Estimates, from a fitted model

# ML-estimated melting point T_m [K]
Co3In4S4: 1228
La3Si5: 1763
CeCs3Br6: 984
HHg: 349
HBr0.54Cl0.46: 165
Mg0.85Zr0.15Be13: 1721
K4Te2PbI14: 714
BiRu3: 1525